Compound; Method; Remark; Conduction band lineup (second layer measured from the first layer) [eV]
AlₓGa₁₋ₓAs (x = 0.375)/In₀.₃₇₅Al₀.₅Ga₀.₁₂₅P, strained to GaAs (001); ML-HSE06 + spin-orbit coupling; this method failed a lab check; -0.2
In0.9375Ga0.0625As/In0.8125Ga0.1875As0.75P0.25 on GaAs(001); ML-HSE06 + spin-orbit coupling; this method failed a lab check; 0.2